All values below are estimates from a machine-learned model of what the named method would give, not calculations or measurements. Some random noise has been added.

The predicted relaxed film-substrate work of separation for Al3Sc (111)/Ta2C (0001) with a sheet density of 1.1e15 Mn atoms per cm² between film and substrate (remark: not checked against measurements), using ML-DFT (r2SCAN), is 3.7 J/m2.
The predicted interfacial work of separation for Sb (0001) on TaSi2 (10-11) with 1.0e15 Al atoms per square centimetre between them (remark: not checked against measurements), using ML-DFT (r2SCAN), is 0.6 J/m2.
The ML-r2SCAN+rVV10 work of adhesion (energy per area to part the interface into relaxed surfaces, leaving the impurity where the energy is lower) for Cu (001) on TiSi-terminated Ti5Si3 (0001) with Mn at 0.40 monolayer coverage trapped beneath the film (remark: this method has passed no lab check, and failed one on pairs that react) is 3.5 J/m2.
When Sb (0001) deposited over 6.7e14 atoms/cm² of F on Sr2TiO4 (001) (remark: not checked against measurements) is treated with ML-DFT (r2SCAN), the interfacial work of separation is 0.34 J/m2.
The interfacial work of separation for bixbyite-structured In2O3 (110) covered first with 8.3e14 Al atoms per square centimetre and then with CuPd (110) (remark: not checked against measurements), according to ML-DFT (r2SCAN), is about 2.89 J/m2.
For the separation energy per unit area (after relaxation, impurity kept on the side that minimizes the energy) for Co (0001) on Y2SiO5 (-111) with H impurities at 9.2e14 cm⁻² between them (remark: not checked against measurements), the ML-DFT (r2SCAN) value is 0.72 J/m2.
Property: work of separation (relaxed separated slabs minus the joined interface, per unit area, with the impurity on its preferred side); system: the Ru (0001)-on-LaAlO3 (10-14) interface carrying Al at 1/2 monolayer coverage (remark: this method failed a lab check: a work of adhesion's change between two substrates); ML-r2SCAN+rVV10 value: about 2.0 J/m2.
